Approximate values from a learned model (not first-principles results).

At the ML-r2SCAN+U+rVV10 level, PbTi2Si2O(PO4)6 (No. 148) (remark: without LO-TO splitting) shows a highest optical phonon frequency at Γ of 1303 cm^-1.
At the ML-DFT-r2SCAN level, ScZn3Ga3Ag2S10 (P-1) (remark: without LO-TO splitting) shows a highest optical phonon frequency at Γ of 394 cm^-1.
At the ML-r2SCAN+rVV10 level, C22H14O (P-1) (remark: without LO-TO splitting) shows a highest optical phonon frequency at Γ of 3223 cm^-1.
According to ML-r2SCAN+U, Ni2MnSnO6 (No. 99) (remark: without LO-TO splitting) has a highest optical phonon frequency at Γ of 721 cm^-1.
According to ML-r2SCAN+rVV10, Rb2ScBiTe4Se4 (No. 9) (remark: without LO-TO splitting) has a highest optical phonon frequency at Γ of 238 cm^-1.
According to ML-r2SCAN+U+rVV10, Sc3SCl7 (P3) (remark: without LO-TO splitting) has a highest optical phonon frequency at Γ of 388 cm^-1.
According to ML-DFT-r2SCAN, CaAuH (No. 63) (remark: without LO-TO splitting) has a highest optical phonon frequency at Γ of 1335 cm^-1.
At the ML-r2SCAN+U level, Ba2Ir3O8 (No. 12) (remark: without LO-TO splitting) shows a highest optical phonon frequency at Γ of 633 cm^-1.
At the ML-DFT-r2SCAN level, Be2GeTe3 (No. 160) (remark: without LO-TO splitting) shows a highest optical phonon frequency at Γ of 495 cm^-1.
At the ML-DFT-r2SCAN level, Dy3CaCrS7 (No. 8) (remark: without LO-TO splitting) shows a highest optical phonon frequency at Γ of 367 cm^-1.
At the ML-DFT-r2SCAN level, Ge2Te (No. 58) (remark: without LO-TO splitting) shows a highest optical phonon frequency at Γ of 233 cm^-1.
At the ML-DFT-r2SCAN level, LiLaN (No. 129) (remark: without LO-TO splitting) shows a highest optical phonon frequency at Γ of 492 cm^-1.
At the ML-PBE0 level, Y2AuGaO5 (No. 69) (remark: without LO-TO splitting) shows a highest optical phonon frequency at Γ of 728 cm^-1.
According to ML-DFT-r2SCAN, LaPtIn (P-62m) (remark: without LO-TO splitting) has a highest optical phonon frequency at Γ of 157 cm^-1.
According to ML-DFT-r2SCAN, MgWO4·H2O (No. 62) (remark: without LO-TO splitting) has a highest optical phonon frequency at Γ of 3696 cm^-1.
At the ML-DFT-r2SCAN level, BaCaZnB4S9 (C2) (remark: without LO-TO splitting) shows a highest optical phonon frequency at Γ of 853 cm^-1.
According to ML-DFT-r2SCAN, Nb3Sn11B3O12F22 (No. 38) (remark: without LO-TO splitting) has a highest optical phonon frequency at Γ of 1316 cm^-1.
At the ML-DFT-r2SCAN level, Li4CaO3 (No. 5) (remark: without LO-TO splitting) shows a highest optical phonon frequency at Γ of 649 cm^-1.
According to ML-DFT-r2SCAN, MgCdGe2As4 (I-4) (remark: without LO-TO splitting) has a highest optical phonon frequency at Γ of 300 cm^-1.
At the ML-r2SCAN+rVV10 level, C14H21BrO3 (No. 4) (remark: without LO-TO splitting) shows a highest optical phonon frequency at Γ of 3228 cm^-1.
According to ML-DFT-r2SCAN, GeIrGa (P213) (remark: without LO-TO splitting) has a highest optical phonon frequency at Γ of 244 cm^-1.
According to ML-DFT-r2SCAN, BaTi4(PO4)6 (R-3) (remark: without LO-TO splitting) has a highest optical phonon frequency at Γ of 1229 cm^-1.
At the ML-DFT-HSE06 level, LuGaO3 (No. 194) (remark: without LO-TO splitting) shows a highest optical phonon frequency at Γ of 735 cm^-1.
According to ML-DFT-r2SCAN, CdBiAuF8 (No. 167) (remark: without LO-TO splitting) has a highest optical phonon frequency at Γ of 520 cm^-1.
According to ML-DFT-r2SCAN, CoC4N6 (Pnnm) (remark: without LO-TO splitting) has a highest optical phonon frequency at Γ of 2346 cm^-1.
At the ML-r2SCAN+U level, CuHfO3 (P-1) (remark: without LO-TO splitting) shows a highest optical phonon frequency at Γ of 716 cm^-1.
At the ML-DFT-r2SCAN level, YLuAu2S6 (Pbcm) (remark: without LO-TO splitting) shows a highest optical phonon frequency at Γ of 389 cm^-1.
According to ML-DFT-r2SCAN, CaSb2O6 (No. 162) (remark: without LO-TO splitting) has a highest optical phonon frequency at Γ of 676 cm^-1.
According to ML-DFT-r2SCAN, HgCdTe2 (R-3m) (remark: without LO-TO splitting) has a highest optical phonon frequency at Γ of 140 cm^-1.
According to ML-DFT-r2SCAN, Ag2MgF8 (No. 6) (remark: without LO-TO splitting) has a highest optical phonon frequency at Γ of 629 cm^-1.
According to ML-r2SCAN+rVV10, CsMgP (No. 129) (remark: without LO-TO splitting) has a highest optical phonon frequency at Γ of 326 cm^-1.
According to ML-DFT-r2SCAN, ordered Mg0.5Cd0.5S (No. 33) (remark: without LO-TO splitting) has a highest optical phonon frequency at Γ of 351 cm^-1.